Estimates, from a fitted model

Columns: ML-estimated bandgap [electron-volts]; ML-estimated bulk modulus [GPa]; ML-estimated melting point T_m [K]; ML-estimated highest phonon frequency [meV]; ML-estimated Debye temperature Θ_D [K]
SrCa0.5Fe0.5O3 is 1.1 117 1709 88.0 437
Br₆SeTl₂ is 2.0 19.3 677 27.2 124
Al₀.₅Fe₁.₅Se₃ is 0.44 44.8 1157 44.7 239
Br₁₆Co₃Cs₈Pt is 2.5 13.0 759 28.7 120
As0.02InP0.98 is 1.3 68 1292 40.0 302
BiGe₂S₇Tl is 1.9 26.2 921 54.0 195
Ba₀.₇₅Sr₀.₂₅RuO₃ is 0.23 150 1654 81.4 373
La₀.₁Al₀.₉H₃ is 4.0 41.5 791 242 635
GaP₀.₉Bi₀.₁ is 1.6 83 1348 46.9 382
TeBi(NaO4)2 is 2.7 59 913 96.8 319
Cs₆Se₂₀Sn₆Sr₂Zn₃ is 2.0 18.8 1048 34.2 155
Bi₂Li₂S₆Sn is 1.2 41.1 1007 44.5 238
Mg₀.₈₈Ca₀.₁₂S is 4.8 72 1837 43.3 500
CoPTe0.1Se0.9 is 0.44 141 1416 52.0 488
N₂O₂RuTm₂ is 0.9 179 1864 100 397
Cu₃F₁₂HfLi₂ (R3̄m, #166) is 4.3 64 1074 81.6 376
As₂K₃O₈Sc is 5.2 57 1490 113 405
Ca₃Ga₂P₄S₁₆ is 3.3 34.9 1061 74.4 285
La1.5Sm0.5O3 is 5.0 124 2454 67.9 354
ErLaTe₃ is 0.77 51 1737 20.6 190
Cd₀.₅In₂.₂₅S₀.₀₁₂₅Ag₀.₂₃₇₅Te₄ is 0.75 28.3 1007 25.7 160
GaCuGeTe4 is 0.70 35.4 922 28.8 207
Ag₄I₂O₄Te is 2.1 35.4 790 73.8 141
CaP is 1.1 58 1697 51.7 409
GeP₂S₃Se₃ is 2.2 13.9 662 71.6 171
CuAuSe₃.₈₅S₀.₁₅ is 0.65 41.0 842 36.1 203
Cs₃Sb₁.₁Bi₀.₉Cl₉ is 2.8 15.2 886 38.6 150
BaN₂Ti (Cmce, #64) is 1.7 101 1914 99.9 375
Cd0.55Hg0.45S is 1.6 56 1270 38.6 183
Yb₀.₆₆Pr₂.₃₄IrO₇ is 0.69 149 1931 87.9 374
LiNSr is 1.4 60 1256 75.8 372
P₀.₉₆N₀.₀₄ is 0.9 25.3 763 92.6 313